Estimates for ideal, clean interfaces

tetragonal RbAlF4(001) with a bcc Li(110) overlayer
functional: ML-estimated r2SCAN+rVV10
remark: this method failed a lab check: work of separation
work of separation per unit area: 0 J/m2

cubic LaPt2(110) with a B2 HoMg(110) overlayer
functional: ML-estimated r2SCAN+rVV10
work of separation per unit area: 3 J/m2

pyrochlore Gd2Ti2O7(100) with a fcc Al(100) overlayer
functional: ML-estimated r2SCAN+rVV10
remark: this method failed a lab check: work of separation
work of separation per unit area: 1.4 J/m2

half-Heusler LiAlSi(110) with a monoclinic MgWO4(110) overlayer
functional: ML-estimated r2SCAN+rVV10
work of separation per unit area: 0.8 J/m2

hexagonal Hf2S(0001) with a tetragonal BaNb4O6(100) overlayer
functional: ML-estimated r2SCAN+rVV10
work of separation per unit area: 3.5 J/m2

B2 TiRe(100) with a cubic YH2(110) overlayer
functional: ML-estimated r2SCAN+rVV10
work of separation per unit area: 3 J/m2

orthorhombic PtGe2(010) with a L12 CuAu3(100) overlayer
functional: ML-estimated r2SCAN+rVV10
work of separation per unit area: 2.4 J/m2

cubic BAs(110) with a hexagonal MoS2(0001) overlayer
functional: ML-estimated r2SCAN+rVV10
work of separation per unit area: 0.3 J/m2